Rough figures, taken from calculations and perturbed at random

2H-WSe2, chlorine at the selenium position neighboring hydrogen at an interstitial site (Cl_Se–H_i) by approximate HSE06 hybrid DFT => transition level above valence band (+2/+1) 0.36 eV